film of hexagonal vanadium phosphide (10$\bar{1}$0) on rhombohedral Bi$_{2}$Te$_{2}$S(0001) by ML-r²SCAN+rVV10 with HSE06 band edges (remark: this method failed a lab check) → electron barrier -0.56 eV
Si$_{32.2}$Sr$_{7.6}$La$_{2.5}$O$_{21.3}$N$_{36.3}$ glass by ML-r²SCAN+rVV10 (remark: a learned potential made the glass) → Young's modulus 130 GPa